In0.375Al0.625Sb/In0.875Ga0.125Sb interface, strained to CdTe (001) by ML-HSE06 + spin-orbit coupling (remark: this method failed a lab check) → electron barrier from the first layer into the second -0.7 eV